ML-r2SCAN+U gives the Mg$_4$NiO$_4$(OH)$_2$(0001) surface in R$\bar{3}$m, rhombohedral (from the bulk band edges) a VBM depth below vacuum of 3.00 eV.
ML-r2SCAN+U predicts that the (110) surface of CaMgO2 in Cmcm (from the bulk band edges) has a VBM depth below vacuum of 4.63 eV.
ML-r2SCAN predicts that the Ba$_3$IrO$_6$(0001) surface in R$\bar{3}$, rhombohedral (from the bulk band edges) has a VBM depth below vacuum of 2.90 eV.
ML-r2SCAN+U gives the (001) surface of BaMnAl2O5 in P21/c (from the bulk band edges) a VBM depth below vacuum of 4.68 eV.
ML-r2SCAN predicts that the (100) surface of CuAlSnS4 in I-4 (from the bulk band edges) has a VBM depth below vacuum of 6.30 eV.
ML-HSE06 predicts that the (10-10) surface of AgPa3O8 in P-3m1 (from the bulk band edges) has a VBM depth below vacuum of 6.61 eV.
ML-HSE06 predicts that the YLuReO$_5$(011) surface in P$\bar{1}$, triclinic (from the bulk band edges) has a VBM depth below vacuum of 5.19 eV.
ML-HSE06 gives the CuGaCOCl$_4$(201) surface in P$\bar{4}$2m, tetragonal (from the bulk band edges) a VBM depth below vacuum of 7.48 eV.
ML-r2SCAN gives the Sr$_3$TiO$_5$(101) surface in P4/ncc, tetragonal (from the bulk band edges) a VBM depth below vacuum of 4.99 eV.
ML-r2SCAN+U gives the (010) surface of Ba2HgTeO6 in C2/m (from the bulk band edges) a VBM depth below vacuum of 5.87 eV.
ML-HSE06 predicts that the Ba$_2$MoVO$_6$(10$\bar{2}$) surface in P2$_1$/c, monoclinic (from the bulk band edges) has a VBM depth below vacuum of 3.50 eV.
ML-HSE06 predicts that the Na$_3$NbF$_7$(310) surface in Cm, monoclinic (from the bulk band edges) has a VBM depth below vacuum of 5.12 eV.
ML-HSE06 predicts that the HgC$_4$N$_2$H$_{14}$Br$_4$(010) surface in P2$_1$/c, monoclinic (from the bulk band edges) has a VBM depth below vacuum of 6.93 eV.
ML-r2SCAN gives the (110) face of boralsilite (Al$_{16}$Si$_2$B$_6$O$_{37}$) (from the bulk band edges) a VBM depth below vacuum of 7.71 eV.
ML-HSE06 gives the CaAl$_4$Sb$_2$O$_{12}$(110) surface in I4/m, tetragonal (from the bulk band edges) a VBM depth below vacuum of 7.65 eV.
ML-r2SCAN+rVV10 predicts that the Zn$_5$Te$_4$Se(100) surface in Imm2, orthorhombic (from the bulk band edges) has a VBM depth below vacuum of 5.39 eV.